# Properties predicted by machine learning for possibly hypothetical materials

Calculations on orthorhombic Sr-Sc-Zn compound SrScZn [Pnma] with ML-r²SCAN yield a bandwidth of hyperbolic dispersion of 0.000 eV.
Calculations on rhombohedral Mg-Ir-Be compound MgIr4Be3 [R-3m] with ML-r²SCAN yield a bandwidth of hyperbolic dispersion of 0.000 eV.
Calculations on HfTiGe2As2 [P4mm] with ML-r²SCAN yield a bandwidth of hyperbolic dispersion of 0.000 eV.
With ML-r²SCAN, we obtain for Ca7Pd2In2 [Immm] a bandwidth of hyperbolic dispersion of 0.000 eV.
With ML-r²SCAN, we obtain for tetragonal Ru-Nb-Mg compound Ru5Nb4Mg [P4/mmm] a bandwidth of hyperbolic dispersion of 0.000 eV.
With ML-r²SCAN, we obtain for monoclinic MgAg4Sb4Au [Pm] a bandwidth of hyperbolic dispersion of 0.000 eV.
Calculations on rhombohedral Ag-Ga-Bi compound Ag2GaBi [R-3m] with ML-r²SCAN yield a bandwidth of hyperbolic dispersion of 0.000 eV.
With ML-r²SCAN, we obtain for monoclinic Na-Mg-Al compound Na2Mg6Al [C2/m] a bandwidth of hyperbolic dispersion of 0.000 eV.
With ML-r²SCAN, we obtain for tetragonal Ta4AgAs (tantalum silver arsenide) [I422] a bandwidth of hyperbolic dispersion of 0.000 eV.
Calculations on tetragonal Y2Cu4InGe3 (yttrium copper indium germanide) [P-4m2] with ML-r²SCAN yield a bandwidth of hyperbolic dispersion of 0.000 eV.
Calculations on hexagonal Nb-Pt-Zn compound Nb2PtZn3 [P63/mmc] with ML-r²SCAN yield a bandwidth of hyperbolic dispersion of 0.000 eV.
Calculations on rhombohedral Ca3Cu2SbAl6 [R-3m] with ML-r²SCAN yield a bandwidth of hyperbolic dispersion of 0.000 eV.